Mg1 O5 Si1 Sn1 (space group C2/c, monoclinic) (temperature: 300) was studied in ML-r2SCAN, where its Tr(κL)/3 of the isotopically pure material at 300 K (BTE, r2SCAN functional) equals 3.5 W/(m·K).